Rough figures, taken from calculations and perturbed at random

When a Cl–F defect pair (Cl_C–Fᵢ) in 4H-CSi is calculated with approximate HSE06, the binding energy (positive if they attract) (Cl_C(0) + F_i(-1) → Cl_C–F_i(-1)) is 0.64 eV.
We ran approximate HSE06 on a Mg–Mg defect pair (Mg_Al–Mg_Al) in α-Al₂O₃ (remark: the host may rearrange around Mg_Al–Mg_Al(+2)) and found that its transition level above valence band (+2/+1) is 0.24 eV.